A fitted model's guesses for possibly hypothetical materials:

Q: What does ML-r2SCAN give for FrCs2Ga2OF7 (P-3)?
A: The hole mass is 24.4 m_e.